Machine-learning estimates, not calculations

ML-r2SCAN+rVV10 gives Fm-3m Co(111) on P-3m1 Sm2O2S(0001) (remark: this method failed a lab check: work of separation) a work of separation of 1.7 J/m2.

ML-r2SCAN+rVV10 gives Rh (111) [Fm-3m] with a Ti2N (110) [P42/mnm] overlayer a work of separation of 5.3 J/m2.

ML-r2SCAN+rVV10 predicts that Ga2O3 (100) [C2/m] with a NaInSe2 (01-12) [R-3m] overlayer has a work of separation of 0.2 J/m2.

ML-r2SCAN+rVV10 predicts that Ta-terminated TaB2 (0001) covered by La (111) (remark: this method has passed no lab check, and failed one on pairs that react) has a work of separation of 3.1 J/m2.

ML-r2SCAN+rVV10 predicts that Nb (100) [Im-3m] with a ScNi2 (100) [Fd-3m] overlayer has a work of separation of 4.5 J/m2.

ML-r2SCAN+rVV10 gives YCuS2 (001) [Pnma] with a CsN3 (110) [I4/mcm] overlayer a work of separation of 0.4 J/m2.

ML-r2SCAN+rVV10 gives Ba2TiSi2O8 (100) [P4bm] with a La (0001) [P63/mmc] overlayer (remark: this method failed a lab check: work of separation) a work of separation of 1.3 J/m2.

ML-r2SCAN+rVV10 predicts that CuNbO3 (110) [C2/m] with a Ba2ZnAs2 (010) [Ibam] overlayer has a work of separation of 1 J/m2.

ML-r2SCAN+rVV10 gives IrO2 (101) covered by Al (001) (remark: this method has passed no lab check, and failed one on pairs that react) a work of separation of 4.8 J/m2.

ML-r2SCAN+rVV10 gives ScSb (100) [Fm-3m] with an AuZn (100) [Pm-3m] overlayer a work of separation of 1.5 J/m2.

ML-r2SCAN+rVV10 predicts that Cmc21 MoP2(021) on Pnma Ni2Si(001) has a work of separation of 3 J/m2.

ML-r2SCAN+rVV10 gives Co2FeAl (110) [Fm-3m] with a Zr2Si (001) [I4/mcm] overlayer a work of separation of 3.9 J/m2.

ML-r2SCAN+rVV10 predicts that TiIr3 (100) [Pm-3m] with a Nb6C5 (110) [C2/m] overlayer has a work of separation of 4.5 J/m2.

ML-r2SCAN+rVV10 predicts that LuRh2 (111) [Fd-3m] with a PtSn2 (110) [Fm-3m] overlayer has a work of separation of 2.7 J/m2.

ML-r2SCAN+rVV10 predicts that Li(110) on MoSi2(110) (molybdenum disilicide structure) (remark: this method has passed no lab check, and failed one on pairs that react) has a work of separation of 1.8 J/m2.

ML-r2SCAN+rVV10 gives Pm-3m PrMg(110) on Fd-3m HfMo2(110) a work of separation of 3.1 J/m2.

ML-r2SCAN+rVV10 gives LaSn3 (100) [Pm-3m] with a Nb2Se3 (10-1) [P21/m] overlayer a work of separation of 1.2 J/m2.

ML-r2SCAN+rVV10 predicts that tetragonal zirconia-structured HfO2 (001) covered by La (111) (remark: this method failed a lab check: a work of adhesion's change between two substrates) has a work of separation of 1.8 J/m2.

ML-r2SCAN+rVV10 predicts that NaBr (110) [Fm-3m] with a ScPt (110) [Pm-3m] overlayer (remark: this method failed a lab check: work of separation) has a work of separation of 0.7 J/m2.

ML-r2SCAN+rVV10 predicts that Ta2GaC (0001) [P63/mmc] with a Na (100) [Im-3m] overlayer has a work of separation of 1.4 J/m2.

ML-r2SCAN+rVV10 predicts that Ga4GeO8 (20-1) [C2/m] with a ZrB12 (111) [Fm-3m] overlayer (remark: this method failed a lab check: work of separation) has a work of separation of 1.2 J/m2.

ML-r2SCAN+rVV10 predicts that GdInO3 (10-10) [P63cm] with a Cu2CdSiTe4 (001) [I-42m] overlayer has a work of separation of 0.7 J/m2.

ML-r2SCAN+rVV10 predicts that NiAl (110) [Pm-3m] with a TaTe4 (110) [P4/mcc] overlayer has a work of separation of 1 J/m2.

ML-r2SCAN+rVV10 predicts that Ti3InN (100) [Pm-3m] with a W (100) [Pm-3n] overlayer has a work of separation of 4.8 J/m2.